Surrogate-model predictions

According to ML-r²SCAN+rVV10, trigonal GeO2(10-11) on cubic BeSe(110) has a work of separation of 0.7 J/m².